At the ML-r2SCAN level, Al1 Ga2 Ge2 Mg1 Sc2 [P4mm, tetragonal] shows a reflectance (450 nm) of 59.5 %.

According to ML-r2SCAN, Ru2 Sn2 Zn1 [Ibam, orthorhombic] has a reflectance (450 nm) of 40.4 %.

According to ML-r2SCAN+rVV10, InSn2Bi [Fm-3m] has a reflectance (450 nm) of 84.4 %.

At the ML-r2SCAN level, LaMgPt [Pnma] shows a reflectance (450 nm) of 43.6 %.

At the ML-r2SCAN level, Ca1 In2 La2 [P4/mbm, tetragonal] shows a reflectance (450 nm) of 47.4 %.

According to ML-r2SCAN, Pd3Sn4 [C2/m] has a reflectance (450 nm) of 60.8 %.

According to ML-r2SCAN, Y2Au4Zn3Al [P-4m2] has a reflectance (450 nm) of 44.7 %.

According to ML-r2SCAN, Ir2 Si2 Sr1 [P-3c1, trigonal] has a reflectance (450 nm) of 40.6 %.

According to ML-r2SCAN, Al1 Ir1 Y4 [F-43m, cubic] has a reflectance (450 nm) of 54.4 %.

According to ML-r2SCAN+rVV10, Bi2 Sb1 Se5 [P-3m1, trigonal] has a reflectance (450 nm) of 52.0 %.

According to ML-r2SCAN, Pd2 Ti2 Zn1 [P4/mbm, tetragonal] has a reflectance (450 nm) of 52.7 %.

At the ML-r2SCAN level, Cu5 Ga1 Sr1 Zn4 [P-4m2, tetragonal] shows a reflectance (450 nm) of 65.5 %.

According to ML-r2SCAN, Mg4TaNb3C8 [R-3m] has a reflectance (450 nm) of 36.4 %.

At the ML-r2SCAN level, Ag1 Hf1 Ta1 [R-3, rhombohedral] shows a reflectance (450 nm) of 53.1 %.

According to ML-r2SCAN, Bi1 Cu2 Nb3 Zr6 [P2₁2₁2, orthorhombic] has a reflectance (450 nm) of 52.6 %.

At the ML-r2SCAN level, LaRuIn [Pnma] shows a reflectance (450 nm) of 55.7 %.